Estimates, from a fitted model

For each compound: ML-estimated lattice thermal conductivity [W/m·K]; ML-estimated melting point [K]; ML-estimated room-temperature thermal conductivity [W/(m K)]; ML-estimated formation enthalpy [eV per atom]
SiAg3P7: 1.7 1100 1.6 -0.13
ZnScRh: 5.3 1500 28 -0.74
Ge0.08Si0.92Co: 7.0 1600 5.3 -0.46
Ir3Al9Sm2: 4.4 1800 14 -0.8
HfErSb: 5.6 2300 10 -0.8
RhNbGe: 13 1900 6.4 -0.65
BaNb0.5Cr1.5As2: 4.1 1700 6.0 -0.72
Sr0.8464Eu0.0736Fe4Sb12.04: 1.6 1100 1.8 -0.19
LaMn0.93As0.03Sb1.97: 2.1 1500 7.5 -0.8
Al2La5Sb6: 2.5 1700 1.4 -1.1
Pb0.9Sn0.08Se0.92Te0.1: 1.0 1200 1.0 -0.48
CeAsS: 4.3 1900 2.1 -1.8
SrLiP: 3.4 1600 3.5 -1.1
RhErSb: 2.6 1800 10 -1.0
Bi2.394Ce0.91Fe4Sb9.576: 1.2 1100 1.3 -0.19
Hg2Sb2Sr: 0.77 880 1.0 -0.43
Sb2NiTe: 2.6 990 18 -0.23
ZnGeSb2: 7.3 770 7.4 -0.08
Fe3Si0.17P0.83 [No. 82]: 3.8 1400 4.0 -0.33
Ba5I6O2: 0.8 1200 0.8 -2.4
Pt2Hg0.98Ga0.02P2: 3.0 1200 14 -0.41
S0.3O0.7: 2.1 220 2.7 -1.2
NiErP: 6.4 1900 13 -1.2
Fe12Ho2As7: 3.0 1400 2.9 -0.40